Machine-learning estimates, not calculations

1. monoclinic ZrO2 (P21/c), interstitial Fe next to interstitial Li: surrogate HSE pairing energy (positive means attraction) for E_F at the CBM 0.42 eV